Estimates for ideal, clean interfaces

With estimated r2SCAN+rVV10, we obtain for CuAu(101) on SnO(001) (litharge structure) (remark: this method failed a lab check: a work of adhesion's change between two substrates) a work of separation (WoS) of 1 J/m^2.